Crystal	Space group	Case	Method	Remark	Result
rhombohedral Al2NiS4	R-3m	-	ML-HSE06	-	predicted bandgap energy 2.45 eV
ZrMnAs	Pnma	(101) surface	ML-r²SCAN	-	surface energy per unit area 1.67 J/m²
triclinic ordered Na1.5Li0.5MgO2	P-1	-	ML-HSE06	-	predicted bandgap energy 4.38 eV
melt-quenched amorphous Fe-B-C-Co (19 at.% B, 13 at.% C and 6 at.% Co, balance Fe)	-	-	ML-r²SCAN	a learned potential made the glass	formation energy 0.12 eV per atom
Li15CuPt8H16F64	C2	-	ML-r²SCAN	-	formation energy from the elements -2.09 eV per atom
monoclinic La5ScN3	C2/m	neutral vacant N site, at the N-rich extreme	ML-PBEsol	-	defect formation energy 3.65 eV
monoclinic Ag3GaCa	P21/m	-	ML-r²SCAN	-	formation energy from the elements -0.21 eV per atom
β-Al0.75In0.5Ga0.75O3/β-(AlxGa1−x)2O3 (x = 0.75) heterojunction, (001) orientation, at the in-plane lattice constant of β-Al0.5Ga1.5O3	-	-	an ML model of a dielectric-dependent hybrid + spin-orbit coupling	this method failed a lab check	band offset CBM(β-Al1.5Ga0.5O3) − CBM(β-Al0.75In0.5Ga0.75O3) 1.31 eV
MgGaP12ON21	P21/m	O migration by the interstitial mechanism, charge: 1, path: the easiest	ML-HSE06 on a learned potential's paths	-	migration energy barrier 1.38 eV
Zr4HgP6Se3O21	R-3	(01-12) surface, from the bulk band edges	ML-r²SCAN	-	E_vac − E_VBM 6.94 eV
YH2/CdZnTe2(001)	-	-	ML-r²SCAN	-	interfacial energy σ -0.49 J/m²
triclinic InAl3Li9F21	P-1	-	ML-r²SCAN	-	r2SCAN-calculated ε_inf 1.97
rhombohedral Na15HgAsO16S3Ir4	R3	-	ML-r²SCAN	-	r2SCAN-calculated ε_inf 3.92
amorphous Zn92Zr6Al2 oxynitride with 37% N	-	-	ML-r2SCAN with HSE06's shift	a learned potential made the glass; this method failed a lab check	predicted optical gap E_opt from Tauc extrapolation 2.05 eV
amorphous As32Ga27Te27Se14	-	-	ML-r2SCAN with HSE06's shift	a learned potential made the glass; this method failed a lab check	predicted optical gap E_opt from Tauc extrapolation 1.01 eV
LaYO3(100)/InS(100) heterojunction	-	-	ML-r2SCAN+rVV10 with HSE06 band edges	-	band offset VBM(LaYO3) − VBM(InS) -0.92 eV